crystal; space group; method; rigidity modulus [GPa]
Ca2 Cl1 N1; P6_3/mmc; ML-r2SCAN; 41.0
Ag1 Sr1 Te3 Y1; P2_1/m; ML-r²SCAN+rVV10; 19.5
Br2 C1 N1 Ta1 Zr1; Pmm2; ML-r2SCAN; 23.3
Al2 O14 Pr2 Pt1 Te2; C2; ML-r2SCAN; 73
Be15 Mo3 Re2; P4/mmm; ML-r2SCAN; 129
Co1 Hf2 V3; R-3m; ML-r²SCAN+rVV10; 69
Ge3 Rh2; C2/m; ML-r2SCAN; 60
C1 Mn3 Si1; Pm-3m; ML-r2SCAN; 89